CuHF3 (P21/c) was studied in ML-r2SCAN, where its hole eff. mass equals 17.6 m_0.
non-crystalline TeSe (atomic ratio Te:Se = 29:71) was studied in ML-r2SCAN (remark: a learned potential made the glass), where its dielectric constant κ (static) equals 16.9.
Within ML-r2SCAN+rVV10, bilayer HfSb2 (remark: this method failed a lab check) is found to have a separation work of 0.426 J m⁻².
Within ML-r2SCAN+rVV10, the RhTe2–1L-HfS2 interface is found to have a work of adhesion W_adh for rigid separation of 0.26 J m⁻².